Estimated by a model fitted to DFT

## Pa(110) (I4/mmm) on a ThS2(100) (Pnma) substrate
ML-predicted r2SCAN+rVV10 results
remark: this method failed a lab check: work of separation
work of separation W_sep: 2.28 J m-2

## Cmcm FeAl6(111) on Cmc21 Ag2GeS3(100)
ML-predicted r2SCAN+rVV10 results
remark: this method failed a lab check: work of separation
work of separation W_sep: 1.17 J m-2

## Mg(0001) deposited on GaN(11−20)
ML-predicted r2SCAN+rVV10 results
remark: this method failed its lab check
work of separation W_sep: 1.5 J m-2

## Y3Ge5(001) (Fdd2) on a Cu2CdGeSe4(001) (I-42m) substrate
ML-predicted r2SCAN+rVV10 results
remark: this method failed a lab check: work of separation
work of separation W_sep: 1.06 J m-2

## NiB(010) (Cmcm) on a PtCoO2(0001) (R-3m) substrate
ML-predicted r2SCAN+rVV10 results
work of separation W_sep: 4.53 J m-2

## GdScO3(100) (Pnma) on a Si3Ge(112) (P-4m2) [diamond structure (110)] substrate
ML-predicted r2SCAN+rVV10 results
work of separation W_sep: 2.04 J m-2

## Ta2Si(101) (I4/mcm) on a Re(0001) (P63/mmc) substrate
ML-predicted r2SCAN+rVV10 results
work of separation W_sep: 4.96 J m-2

## Cmc21 K2S3(100) on I4/mmm KAgO(110)
ML-predicted r2SCAN+rVV10 results
work of separation W_sep: 0.26 J m-2